Values estimated by a neural network for known or invented materials:

- MgGeN2 (010)/rhombohedral MoS2 (0001) interface: ML-r2SCAN+rVV10 interface dipole 0.01 eV
- Ca11Fe2H10 in Cm: ML-DFT-r2SCAN estimated gap slope with log volume -0.10 eV